# Output of a DFT surrogate for known or invented materials (not simulated directly)

[ML-r²SCAN] Sc2Co3PtSi4 (P-4m2): interband ε2 (5 eV) = 8.36
[ML-r2SCAN+rVV10] K-In-Bi compound K2In3Bi3 (Pmmm): interband ε2 (5 eV) = 3.96
[ML-r2SCAN+rVV10] Ba3Zn2As2 (barium zinc arsenide) (Immm): interband ε2 (5 eV) = 6.44
[ML-r²SCAN] SnCu3Zn (I4mm): interband ε2 (5 eV) = 6.18
[ML-r²SCAN] Fe-Co-Pd-Pt compound Fe2Co3Pd2Pt2 (C2/m): interband ε2 (5 eV) = 5.78
[ML-r²SCAN] Y2Pt4GaAl (P-3m1): interband ε2 (5 eV) = 7.35
[ML-r²SCAN] Cr-Ni-Cu compound Cr2NiCu (Amm2): interband ε2 (5 eV) = 7.79
[ML-r²SCAN] Y-Sc-Al-Ga compound YScAl4Ga2 (P2): interband ε2 (5 eV) = 8.43
[ML-r²SCAN] Y-Ru-Hf compound YRu6Hf (Cmmm): interband ε2 (5 eV) = 10.1
[ML-r²SCAN] ZrNb2Pt4 (Immm): interband ε2 (5 eV) = 13.1
[ML-r²SCAN] La-Ni-Ga compound LaNi3Ga (Cmcm): interband ε2 (5 eV) = 6.06
[ML-r²SCAN] Sc-Sn-Al compound ScSn2Al (Cmcm): interband ε2 (5 eV) = 7.15
[ML-r²SCAN] Zr-Zn-Ni compound Zr2Zn2Ni (Cmmm): interband ε2 (5 eV) = 8.39
[ML-r²SCAN] Nb-Ir-Au compound NbIrAu (P63/mmc): interband ε2 (5 eV) = 11.4
[ML-r²SCAN] Ba2ZnCu6AgAu2 (Pccm): interband ε2 (5 eV) = 4.29
[ML-r²SCAN] Ba-La-Au compound BaLa2Au2 (P4/mbm): interband ε2 (5 eV) = 6.40
[ML-r²SCAN] Zr-Cu-Pt compound Zr6CuPt (I4/mmm): interband ε2 (5 eV) = 9.5
[ML-r²SCAN] Pd3Ni2Ge7 (palladium nickel germanide) (Cmmm): interband ε2 (5 eV) = 8.9
[ML-r²SCAN] Ca3YHf2Si6 (calcium yttrium hafnium silicide) (Imm2): interband ε2 (5 eV) = 8.8
[ML-r²SCAN] La-Li-Zn compound La2Li4Zn5 (Fmmm): interband ε2 (5 eV) = 5.48
[ML-r²SCAN] Nb-Al compound Nb2Al5 (P4/mbm): interband ε2 (5 eV) = 13.1
[ML-r²SCAN] Hg2NbRu3 (Cmmm): interband ε2 (5 eV) = 9.3
[ML-r²SCAN] Ca2Rh4SiSn3 (P-4m2): interband ε2 (5 eV) = 5.44
[ML-r²SCAN] Sc2Pd2Ag2InAl (P-4m2): interband ε2 (5 eV) = 9.0
[ML-r²SCAN] Ba2AlAu6Si (barium aluminum gold silicide) (R-3m): interband ε2 (5 eV) = 4.93
[ML-r²SCAN] Ti-Ta-Cu compound TiTaCu2 (Fm-3m): interband ε2 (5 eV) = 9.2
[ML-r²SCAN] Nb-Mn compound Nb4Mn3 (Cm): interband ε2 (5 eV) = 13.3
[ML-r²SCAN] Ca-Pd-In-Sn compound Ca2Pd4InSn3 (P-4m2): interband ε2 (5 eV) = 6.05
[ML-r²SCAN] Th3Ag2C3 (thorium silver carbide) (P2/m): interband ε2 (5 eV) = 7.67
[ML-r²SCAN] Sr-Zn-Ga compound Sr2ZnGa5 (Cmcm): interband ε2 (5 eV) = 4.95
[ML-r²SCAN] Ni-Zn-Al compound Ni14ZnAl (Amm2): interband ε2 (5 eV) = 5.54
[ML-r²SCAN] ScGa5B2 (scandium gallium boride) (Immm): interband ε2 (5 eV) = 7.50